Rough figures, taken from calculations and perturbed at random

formula	symmetry	system	method	remark	binding energy (positive if they attract) (Fermi level at the conduction band's bottom) [eV]
monoclinic HfO2	P21/c	N on O's site next to interstitial F	approximate HSE06	N_O–F_i can rearrange into a lower defect; F_i can rearrange into a lower defect	-0.07